Estimates, from a fitted model

Table. ML-estimated κ_L [W/(m K)].
TaMgSn is 3.6
Li₂In₂As₃ is 2.8
MnZr₆Sb₂ is 7.4
BaTe2P2 is 1.1
HfMg₂Bi₂ is 2.4
SnZnO is 4.6
CoLu₂Te is 4.0
TlYTe₂ is 0.9
GdScTa3Co3Si4 is 7.4
Ca₀.₀₂₇₃Ce₀.₈₈₂₇Fe₄Sb₁₁.₉₇ is 1.5
Ba₃Si₀.₈Ge₀.₂O is 0.76
Cc K₃Zr₂P₅S₁₈ is 0.76
ZnSiSb₂ is 11
C222₁ K₂CuBi is 0.77
RuBi2S is 2.0
SrSbP2 is 1.5
Pnma Sr₅Al₂Ga₆ is 1.9
TiSiPd₂ is 2.6
Dy₄AlSbS₉ is 1.1
P3̄m1 Ge₂Bi₂Se₅ is 0.61
Mg₆Zr₁₆As₇ is 5.4
ErPd₂P₂ is 4.2
Ce₀.₉₁Na₀.₄Ni₃.₆As₁₁.₉₇ is 3.2
ordered In₀.₂₅Ga₀.₇₅ is 1.8
ZrCoAs is 13
Sr0.0093LaMn0.9207Sb2 is 2.1
Im3̄ Co₀.₁₆Ni₀.₈₄Sb₃ is 2.7
DyPt₃B is 4.9
Cu₀.₂₈InAg₀.₇₂Te₂ is 1.4
Ca₀.₉₅₀₆Te₀.₀₂₉₄Fe₄Sb₁₂.₀₈ is 1.6
Tl3Ga18Sb14Ni5 is 2.1
Pnma EuLiP is 2.5